Estimates for ideal, clean interfaces

Ag (100) [Fm-3m]/ZnGeAs2 (100) [I-42d] interface by ML-predicted r²SCAN+rVV10 (remark: this method failed a lab check: work of separation) => work of separation 1.29 J/m2
Nb (110) [Im-3m]/TeO3 (0001) [R-3c] interface by ML-predicted r²SCAN+rVV10 (remark: this method failed a lab check: work of separation) => work of separation 6.75 J/m2